Estimates for ideal, clean interfaces

Formula  Functional  Remark  W_sep [J/m²]
Mo3B2 (100) [P4/mbm] grown on TiRu (100) [Pm-3m]  estimated r²SCAN+rVV10  -  5.9
Hf (0001) coating on C49-structured HfSi2 (111)  estimated r²SCAN+rVV10  this method has passed no lab check, and failed one on pairs that react  4.1